## yttrium cobalt boride (YCoB2) [#166]
ML-DFT-r2SCAN results
ΔEf: -0.46 eV atom⁻¹

## barium manganese vanadium oxide (Ba3MnV8O24) [#74]
ML-r2SCAN+U results
ΔEf: -2.64 eV atom⁻¹

## CuAsO3 [#64]
ML-DFT-HSE06 results
ΔEf: -0.87 eV atom⁻¹

## C4H2CsN3O4 [#14]
ML-r2SCAN+rVV10 results
ΔEf: -0.66 eV atom⁻¹